Machine-learning estimates, not calculations

Task: estimate the ML-r2SCAN result for the I_O–V_O complex, q = +1 in α-Al2O3.
Answer: migration barrier 4.75 eV

Task: estimate the estimated HSE06 result for the B-on-Hf substitution and one Ag atom in place of a host Hf atom side by side in monoclinic HfO2.
Answer: binding energy of the +1 complex 1.45 eV

Q: What does estimated HSE06 give for interstitial Be next to interstitial Cu in alpha-quartz SiO2 (space group P3221)?
A: The defect-pair binding energy for Be_i(+2) + Cu_i(+2) → Be_i–Cu_i(+4) is -2.46 eV.

Task: estimate the ML-HSE06 result for the nearest-neighbour configuration of the S_O substitutional defect and the La_Zr substitutional defect in HfZrO4 (space group Pc) (an ordered alloy) (remark: shallow levels aren't counted).
Answer: depth of the +7/+5 level below the CBM 4.94 eV